Estimated by a model fitted to DFT

* cubic Y2O3 [Ia-3], P on Y's site next to interstitial Co: estimated HSE pairing energy for Fermi energy at mid-gap (energy released on pairing) 0.34 eV